Rough figures, taken from calculations and perturbed at random.

The metastable (2+/+) charge transition level above the VBM for N on O's site next to Si on Hf's site in HfO2 (Pca21), according to approximate PBE0, is 2.51 eV.
Using approximate HSE06, we find that the ΔE (substituting for As in bulk GaAs, relative to the main interface site) for the Sb-on-As or Sb-on-P substitutional defect at the interface of In₀.₅Ga₀.₅P on (001) GaAs (areal density 1.56 × 10¹⁴ cm⁻²) is about 0.01 eV.
Here the acceptor ionization energy (0/-) for Cl on C's site next to interstitial N in 4H-SiC (P63mc) is given by approximate r2SCAN as 2.4 eV.
The approximate r2SCAN data give the vacancy formation energy for the titanium–vacancy pair moving on the niobium sublattice in Nb as 2.54 eV.
